Estimated by a model fitted to DFT

wurtzite AlN (P63mc), single O atom replacing N immediately neighbouring an extra C atom between lattice sites | ML-estimated HSE06 | pair binding energy (O_N(+1) + C_i(0) → O_N–C_i(+1)): 0.57 eV
4H-SiC, Cl_Si-Na_i complex | ML-estimated HSE06 | defect-pair binding energy for Cl_Si(+2) + Na_i(+1) → Cl_Si–Na_i(+3): -0.49 eV
monoclinic HfO2, Nb on Hf's site next to Ti on Hf's site | ML-predicted HSE06 | association energy for Nb_Hf(0) + Ti_Hf(-1) → Nb_Hf–Ti_Hf(-1): 0.09 eV
C (Fd-3m), extra H atom between lattice sites directly beside substitutional Te on the C site | surrogate HSE06 | complex binding energy, Te_C(0) + H_i(0) → Te_C–H_i(0): 1.81 eV
beta-Ga2O3 (C2/m), Cd_Ga substitution next to Ga replacing an O atom | surrogate HSE06 | pair binding energy (Cd_Ga(-1) + Ga_O(+5) → Cd_Ga–Ga_O(+4)): 3.14 eV
wurtzite GaN (P63mc), Ga vacancy immediately neighbouring a vacant Ga site | ML-estimated HSE06 | binding energy of the neutral pair: 1.22 eV
monoclinic ZrO2, single W atom replacing Zr immediately neighbouring interstitial N | ML-estimated HSE06 | binding energy at E_F = the host's own trapped hole's level: -0.7 eV
c-Si, complex of silver in place of one silicon atom and substitutional selenium on the silicon sublattice | ML-predicted HSE06 | binding energy (positive if they attract) (Fermi level at the conduction band's bottom): 2.04 eV